The numbers that follow are not calculations or measurements: all are machine-learned estimates of what the specified method would give. Some random noise has been added.

We consider a single Mo vacancy immediately neighbouring N substituting for Se in monolayer MoSe2, for which the surrogate HSE06 neutral-pair binding energy is 0.7 eV.
For the binding energy of a single Mo vacancy and one Na atom adsorbed on the sheet on neighbouring sites in monolayer MoTe2 (remark: all defects neutral), surrogate HSE06 yields 1.70 eV.
For H at a site normally held by O as a nearest neighbour of an extra Hf atom between lattice sites in HfSiO4 (I41/amd) (remark: all defects neutral), the defect-defect binding energy expected from surrogate HSE06 is 2.2 eV.
Method: surrogate HSE06; property: pairwise binding energy; structure: a single S atom replacing C directly beside the Mo interstitial in 3C-SiC (remark: all defects neutral); value: 1.1 eV.
